Estimates, from a fitted model

For each compound: ML-estimated formation enthalpy [eV/atom]; ML-estimated Debye temperature θ_D [kelvins]; ML-estimated thermal conductivity k [W/(m K)]; ML-estimated volume per atom [Å³]; ML-estimated elastic modulus [GPa]
BiS₀.₃Se₀.₇I | -0.37, 130, 0.58, 31.4, 30
Ho₂Ge₂Se₇ | -1.1, 210, 1.14, 25.9, 54
La₃In₁₁ | -0.49, 190, 31.6, 26.5, 63
orthorhombic BiSF (Pnma) | -1.3, 200, 1.21, 20.2, 53
ScH2C5N5 | -0.07, 250, 4.18, 16.47, 20
I4/mmm SnH2 | 0.20, 200, 7.9, 16.14, 24
SrAs₂ | -0.8, 240, 1.23, 25.9, 59
CuBi₆S₁₀ | -0.34, 190, 0.74, 24.5, 52
Fm-3m CeC | -0.48, 300, 11.7, 18.72, 110
Cs₂NaNdF₆ | -3.6, 240, 0.94, 19.21, 46
Ru₀.₈₆Co₀.₁₄O₂ | -1.1, 530, 10.9, 10.33, 240
Cs₃CeBr₆ | -2.2, 120, 0.53, 43.6, 16
Ga₄CO₄ | -1.7, 450, 8.9, 13.92, 140
MoWO5 | -2.1, 380, 5.3, 13.95, 150
NbAl₁.₈₈Cu₀.₁₂ | -0.42, 510, 15.3, 16.08, 230
V₅Se₈ | -0.9, 280, 2.33, 18.75, 100